Estimated by a model fitted to DFT

Formula  Space group  System  Theory  Remark  Result
4H-SiC  P6₃mc  Mg–As complex (Mg_Si–As_C)  surrogate HSE06 hybrid DFT  shallow levels aren't counted  transition level below conduction band (+1/0) 2.63 eV
theta-Al₂O₃  -  H–Si complex (Hᵢ–Si_O)  surrogate HSE06 hybrid DFT  shallow levels aren't counted  transition level below conduction band (+3/+1) 4.41 eV
polar orthorhombic HfO₂  -  vacancy-assisted diffusion of substitutional N on O sites, charge state +1  ML-estimated r2SCAN meta-GGA  -  migration barrier 1.27 eV